# Estimates from a network trained on simulations

| Compound | Symmetry | Functional | Estimated band gap [eV] |
|---|---|---|---|
| Na2SrTa2O7 | P-1 | ML-r2SCAN meta-GGA | 2.99 |
| MnGaFe4Co2 | P4/nmm | ML-r2SCAN meta-GGA | 0.00 |
| SrLaMgTaO6 | R3 | ML-r2SCAN meta-GGA | 4.67 |
| ZrRuTe | P4/nmm | ML-r2SCAN meta-GGA | 0.00 |
| RaCa3O4 | R-3m | ML-r2SCAN meta-GGA | 2.96 |
| Cr2SnPo5 | Fddd | ML-r2SCAN+rVV10 | 0.00 |
| Ba3Ta4MnGa2 | R-3m | ML-r2SCAN meta-GGA | 0.00 |
| Hf7Zr8OsN16 | P-1 | ML-r2SCAN meta-GGA | 0.00 |
| MgMnIn2Bi8Ir | C2/m | ML-r2SCAN meta-GGA | 0.00 |
| Ac12Co4Pb2O3 | I4/mmm | ML-r2SCAN meta-GGA | 0.00 |
| Fe12Sb9MoP4 | Pm | ML-r2SCAN meta-GGA | 0.00 |
| CsRbGdYS4 | P-1 | ML-r2SCAN+rVV10 | 2.59 |